- K₃La₆Th₂Ga₉Os₄ (P6₃/mmc): ML-r2SCAN imaginary dielectric function ε2 (interband only) at 0.75 eV 34.8